ML estimates for known or invented materials (not calculations).

With ML-r2SCAN, we obtain for crystalline HfNbN2/amorphous ZrO2 (remark: a learned potential made the glass) a work of separation W_sep without relaxation of 1.8 J m-2.

With ML-r2SCAN, we obtain for CCr on amorphous HfSiO4 with 7 O/nm² between them (remark: a learned potential made the glass) a work of separation W_sep without relaxation of 1.5 J m-2.

Calculations on Ba3Ti/amorphous Al2O3, with 2 interfacial O atoms per nm² with ML-r2SCAN (remark: a learned potential made the glass) yield a work of separation W_sep without relaxation of 2.6 J m-2.

Calculations on Ni3Tc/amorphous Al2O3 with ML-r2SCAN (remark: a learned potential made the glass) yield a work of separation W_sep without relaxation of 1.5 J m-2.

Calculations on VCo/amorphous Al2O3 with ML-r2SCAN (remark: a learned potential made the glass) yield a work of separation W_sep without relaxation of 2.3 J m-2.

With ML-r2SCAN, we obtain for LaTa/amorphous Al2O3 (remark: a learned potential made the glass) a work of separation W_sep without relaxation of 2.7 J m-2.

Calculations on Pt3Re/amorphous Al2O3 with ML-r2SCAN (remark: a learned potential made the glass) yield a work of separation W_sep without relaxation of 1.3 J m-2.

Calculations on crystalline AgNi/amorphous HfSiO4 with ML-r2SCAN (remark: a learned potential made the glass) yield a work of separation W_sep without relaxation of 0.6 J m-2.

With ML-r2SCAN, we obtain for Mo3Re on amorphous Al2O3 (remark: a learned potential made the glass) a work of separation W_sep without relaxation of 2.4 J m-2.

With ML-r2SCAN, we obtain for HfSb on amorphous HfO2 (remark: a learned potential made the glass) a work of separation W_sep without relaxation of 1.6 J m-2.

Calculations on Be3W/amorphous Al2O3, with 4.5 interfacial O atoms per nm² with ML-r2SCAN (remark: a learned potential made the glass) yield a work of separation W_sep without relaxation of 2.7 J m-2.

With ML-r2SCAN, we obtain for ZrCa/amorphous ZrO2 (remark: a learned potential made the glass) a work of separation W_sep without relaxation of 3.5 J m-2.